Surrogate-model predictions

## diamond cubic Si, complex of a K interstitial and a Na atom at an interstitial site
ML-HSE06 results
binding energy (attraction positive) for K_i(+1) + Na_i(+1) + e⁻ → K_i–Na_i(+1): -0.25 eV

## monoclinic HfO2, Se_O-Si_Hf pair
ML-predicted HSE06 results
binding energy (positive if they attract) (Se_O(0) + Si_Hf(-2) → Se_O–Si_Hf(-2)): 1.21 eV